ML-r²SCAN+rVV10 with HSE06 band edges gives F-43m BeTe(110) on Fm-3m SrSe(100) a valence band offset (BeTe relative to SrSe) of 0.3 eV. ML-r2SCAN meta-GGA predicts that TiNaCs2OF5 (I4mm, No. 107) (at 300 kelvin) has a lattice contribution to thermal conductivity in the isotopically pure limit of 1.5 W/m-K.